Estimates from a network trained on simulations for materials that may not exist (not calculations).

| Compound | Symmetry | Method | Result |
|---|---|---|---|
| orthorhombic Mg₂NiSi₆ | Cmce | ML-DFT-r2SCAN | ρ 3.15 g/cm3 |
| monoclinic K₂CdBr₄ | P2₁/m | ML-r²SCAN+U+rVV10 shifted to the HSE06 gap | direct absorption edge (α = 10 μm⁻¹) 5.09 eV |